# Approximate values from a learned model for known or invented materials (not first-principles results)

KMnPuO6 (space group P312) was studied in ML-r2SCAN meta-GGA, where its in-plane (ab) hole effective mass equals 4.9 m₀. Within ML-r2SCAN meta-GGA, Pb$_{6}$(BAs$_{4}$O$_{16}$)(AsO$_{4}$) (space group P-4) is found to have an in-plane (ab) hole effective mass of 7.1 m₀. Within ML-r2SCAN meta-GGA, La6CoSn2Se14 (space group P3) is found to have an in-plane (ab) hole effective mass of 3.7 m₀. MgRu(CO3)2 (space group R-3) was studied in ML-r2SCAN+U, where its in-plane (ab) hole effective mass equals 8.0 m₀.